Formula; Method; Remark; Work of separation W_sep without relaxation [J/m²]
NbZr/a-Al2O3 gate stack, with 7 interfacial O atoms per nm²; ML-r²SCAN; a learned potential made the glass; 2.5
crystalline Ti3WN4/a-HfO2 gate stack, with 4.5 interfacial O atoms per nm²; ML-r²SCAN; a learned potential made the glass; 4.6
Re/a-HfO2 gate stack; ML-r²SCAN; a learned potential made the glass; 2.7
largely disordered La/a-ZrO2 gate stack; ML-r²SCAN; a learned potential made the glass; 4.2
largely disordered SbV/a-HfO2 gate stack; ML-r²SCAN; a learned potential made the glass; 0.9
largely disordered Ti3Hf/a-HfSiO4 gate stack; ML-r²SCAN; a learned potential made the glass; 3.6
largely disordered Zr3Ba/a-Al2O3 gate stack; ML-r²SCAN; a learned potential made the glass; 3.4
RhTi on amorphous SiO2; ML-r²SCAN; a learned potential made the glass; 1.9
crystalline AuPt/a-SiO2 gate stack; ML-r²SCAN; a learned potential made the glass; 0.2
Pb3Ca/a-HfO2 gate stack, with 7 interfacial O atoms per nm²; ML-r²SCAN; a learned potential made the glass; 3.2
La3Mg/a-Al2O3 gate stack; ML-r²SCAN; a learned potential made the glass; 2.9
MoW/a-ZrO2 gate stack, with 4.5 interfacial O atoms per nm²; ML-r²SCAN; a learned potential made the glass; 3.3